Machine-learning estimates, not calculations

compound, symmetry, case, theory, result
2H-MoS2, P63/mmc, Sb on Mo's site next to Y on Mo's site, ML-predicted DFT-HSE06, binding energy (energy released on pairing) for (Sb_{Mo}–Y_{Mo})^-3 formed from Sb_{Mo}^-1 + Y_{Mo}^-2 -0.67 eV
alpha-SnO, P4/nmm, F on O's site next to I on O's site, ML-DFT-HSE06, binding energy (energy released on pairing) for neutral defects -0.03 eV
monoclinic hafnium oxide, -, complex of Be incorporated on the Hf sublattice and N incorporated on the O sublattice (BeHf–NO), ML-estimated DFT-HSE06, binding energy (energy released on pairing) for (Be_{Hf}–N_{O})^+5 formed from Be_{Hf}^+1 + N_{O}^+4 3.62 eV
CuAu-type In0.5Ga0.5As, -, "complex of La incorporated on the In sublattice and W incorporated on the Ga sublattice (LaIn–WGa), ordered alloy structure", surrogate DFT-HSE06, binding energy (energy released on pairing) for EF at the VBM 0.02 eV
tetragonal germanium dioxide, -, complex of a K interstitial defect and a Mn interstitial defect (K_{i}–Mn_{i}), estimated DFT-HSE06, binding energy (energy released on pairing) for (K_{i}–Mn_{i})^+3 formed from K_{i}^+1 + Mn_{i}^+2 -0.46 eV
4H-silicon carbide, -, complex of Pt incorporated on the C sublattice and a Fe interstitial defect (Pt_{C}–Fe_{i}), ML-predicted DFT-HSE06, binding energy (energy released on pairing) for (Pt_{C}–Fe_{i})^0 formed from Pt_{C}^0 + Fe_{i}^0 1.44 eV
gallium antimonide, -, complex of antisite Ga on the Sb sublattice and In incorporated on the Ga sublattice (GaSb–InGa), surrogate DFT-HSE06, binding energy (energy released on pairing) for (Ga_{Sb}–In_{Ga})^0 formed from Ga_{Sb}^0 + In_{Ga}^0 0.35 eV
gallium nitride, -, complex of Al incorporated on the Ga sublattice and an O interstitial defect (Al_{Ga}–O_{i}), ML-DFT-HSE06, binding energy (energy released on pairing) for (Al_{Ga}–O_{i})^+1 formed from Al_{Ga}^0 + O_{i}^+1 0.27 eV
silicon, -, complex of I at a substitutional site and a H interstitial defect (I_{Si}–H_{i}), ML-predicted DFT-HSE06, binding energy (energy released on pairing) for neutral defects 1.98 eV
rutile SnO2, P42/mnm, Si on Sn's site next to Sr on Sn's site, ML-estimated DFT-HSE06, binding energy (energy released on pairing) for (Si_{Sn}–Sr_{Sn})^-1 formed from Si_{Sn}^0 + Sr_{Sn}^-1 1.03 eV
2H-tungsten disulfide, "P63/mmc, #194", complex of Cd incorporated on the W sublattice and Fe incorporated on the W sublattice (CdW–FeW), estimated DFT-HSE06, binding energy (energy released on pairing) for (Cd_{W}–Fe_{W})^-1 formed from Cd_{W}^-1 + Fe_{W}^0 0.31 eV
InGaZnO4, P2/m, "B on In's site next to Ta on In's site, an ordered alloy", surrogate DFT-HSE06, binding energy (energy released on pairing) for EF at the CBM 0.36 eV
zinc-blende GaAs, F-43m, N on As's site next to interstitial K, estimated DFT-HSE06, binding energy (energy released on pairing) for EF at midgap -0.03 eV
HfZrO4, Pc, "Mn on Hf's site next to interstitial Cr, an ordered alloy", estimated DFT-HSE06, binding energy (energy released on pairing) for (Mn_{Hf}–Cr_{i})^-4 formed from Mn_{Hf}^-3 + Cr_{i}^-1 0.5 eV
hexagonal lanthanum oxide, "P-3m1, #164", complex of Sn incorporated on the La sublattice and Sr incorporated on the La sublattice (SnLa–SrLa), ML-estimated DFT-HSE06, binding energy (energy released on pairing) for (Sn_{La}–Sr_{La})^0 formed from Sn_{La}^+1 + Sr_{La}^-1 0.26 eV
h-BN, P63/mmc, La on B's site next to interstitial Mn, estimated DFT-HSE06, binding energy (energy released on pairing) for (La_{B}–Mn_{i})^0 formed from La_{B}^0 + Mn_{i}^0 1.61 eV